Learned estimates of DFT results for known or invented materials (not calculations).

Compound	Symmetry	Method	ħω_p (max) [eV]
Sr2PdAg	P21/m, no. 11	ML-DFT (r2SCAN)	4.5
Ti2RuSi	P4/mmm	ML-DFT (r2SCAN)	4.3
Y2Ni3Al9	C2/c	ML-DFT (r2SCAN)	2.6
WRu3Si2	P4/mmm, no. 123	ML-DFT (r2SCAN)	6.3
Mg5PdAg2	I4/mmm, no. 139	ML-DFT (r2SCAN)	7.6
La3CoAs2P3Pd3	I4/mmm, no. 139	ML-DFT (r2SCAN)	3.5
Na2SiV2	I4/mmm, no. 139	ML-DFT (r2SCAN)	3.2
Hf8PdZn2	Immm, no. 71	ML-DFT (r2SCAN)	3.0
LaIr4Si2	P42/mnm, no. 136	ML-DFT (r2SCAN)	4.2
ZnPd2CoO6	Cmmm, no. 65	ML-DFT (r2SCAN)	1.0
Ir9Si4B2	I-42m	ML-DFT (r2SCAN)	4.0
Ba2Pd6AlSn	C2/m, no. 12	ML-DFT (r2SCAN)	3.3
ZrNiAs	Pnma, no. 62	ML-DFT (r2SCAN)	3.2
LaPt2Au4	I4/mmm, no. 139	ML-DFT (r2SCAN)	4.8
Pd5ZrP	P4/mmm	ML-DFT (r2SCAN)	3.1
ScTiAg4Al2	P4/mmm, no. 123	ML-DFT (r2SCAN)	4.1
CrGePO	P4/nmm, no. 129	ML-DFT (r2SCAN)	5.6
ErFeC2	Amm2, no. 38	ML-DFT (r2SCAN)	2.6
La2AuPt3B4	P-4m2, no. 115	ML-DFT (r2SCAN)	4.9
Mg2Zn3SiIr12	R-3m, no. 166	ML-DFT (r2SCAN)	3.8
Th3Nb2Ni2Sn7Au	Cmmm	ML-DFT (r2SCAN)	2.8
Ti2AlC	P63/mmc, no. 194	ML-DFT (r2SCAN)	4.5
Mn3Ni3Sn2	R3m, no. 160	ML-DFT (r2SCAN)	4.0
Al5CoAg2	Pbam, no. 55	ML-DFT (r2SCAN)	5.1
La3In5Ni6B2Pd4	I4/mmm, no. 139	ML-DFT (r2SCAN)	3.8
TaCuNiIr	Pmmm, no. 47	ML-DFT (r2SCAN)	5.4
YTiCo11	Imm2, no. 44	ML-DFT (r2SCAN)	3.3
MgZr4Zn5	P21/c	ML-DFT (r2SCAN)	2.4
MgNi2Ga	P4/mmm	ML-DFT (r2SCAN)	6.6
Ba2CaAg3Au6	Imma	ML-DFT (r2SCAN)	4.2
Au4Sb2AsS	P2/m, no. 10	ML-r²SCAN+rVV10	6.5
LaCuAsO	P4/nmm	ML-DFT (r2SCAN)	4.0